Estimated by a model fitted to DFT

Task: estimate the ML-r2SCAN+rVV10 result for R-3m LiCoO2(10-14) with a Fm-3m Ca(111) overlayer (remark: this method failed a lab check: work of separation).
Answer: work of separation (WoS) 2.03 J/m²

Task: estimate the ML-r2SCAN+rVV10 result for P6/mmm ThNi2(10-10) with a P63/mmc Pt2B(0001) overlayer.
Answer: work of separation (WoS) 3.94 J/m²

Task: estimate the ML-r2SCAN+rVV10 result for Fm-3m NaCl(100) with a P-3m1 NiTe2(0001) overlayer (remark: this method failed a lab check: work of separation).
Answer: work of separation (WoS) 0.21 J/m²

Q: What does ML-r2SCAN+rVV10 give for P63/mmc Ti3Al(0001) with a P63/mmc Cr2AlC(0001) overlayer?
A: The work of separation (WoS) is 5.51 J/m².

Q: What does ML-r2SCAN+rVV10 give for R-3 La4Ti3O12(10-14) with a Pm-3m PbTiO3(100) overlayer?
A: The work of separation (WoS) is 1.57 J/m².

Q: What does ML-r2SCAN+rVV10 give for P4/nmm SrTiN2(001) with a P42/n Hf3Ge(100) overlayer (remark: this method failed a lab check: work of separation)?
A: The work of separation (WoS) is 2.12 J/m².

Q: What does ML-r2SCAN+rVV10 give for I-4 Ni3P(110) on I-42d AgGaSe2(101) (remark: this method failed a lab check: work of separation)?
A: The work of separation (WoS) is 1.11 J/m².

Q: What does ML-r2SCAN+rVV10 give for Pnna GeAsSe(001) on R-3m KNdS2(0001)?
A: The work of separation (WoS) is 0.24 J/m².

Task: estimate the ML-r2SCAN+rVV10 result for Pnma TiSi(210) with a P6/mmm YCu5(10-10) overlayer.
Answer: work of separation (WoS) 2.62 J/m²

Q: What does ML-r2SCAN+rVV10 give for Fm-3m SrCl2(111) with a P63/mmc PdTe(0001) overlayer (remark: this method failed a lab check: work of separation)?
A: The work of separation (WoS) is 0.38 J/m².

Task: estimate the ML-r2SCAN+rVV10 result for Sr(111)/BN(110) (zinc blende structure) (remark: this method failed its lab check).
Answer: interfacial cleavage energy 1.39 J/m²

Task: estimate the ML-r2SCAN+rVV10 result for I-43d Sc4C3(100) with a R-3 Pd20Te7(11-20) overlayer (remark: this method failed a lab check: work of separation).
Answer: work of separation (WoS) 2.64 J/m²